Approximate values from a learned model for materials that may not exist

| Compound | Symmetry | System | Functional | Remark | Result |
|---|---|---|---|---|---|
| BePd/amorphous HfSiO$_4$ interface | - | - | ML-r2SCAN | a learned potential made the glass; this method failed a lab check | effective work function 4.31 eV |
| SrCuRhS$_3$ | P-31m | - | ML-r2SCAN+rVV10 | - | formation energy -1.07 eV/atom |
| Li$_5$Mg$_2$AlF$_{12}$ | P2$_1$/c | (001) face | ML-r2SCAN+U | - | ionization energy 8.59 eV |
| single-layer GeS contacted by HfTe$_2$ | - | - | ML-r2SCAN+rVV10 with HSE06 band edges | this method failed a lab check | electron barrier 1.72 eV |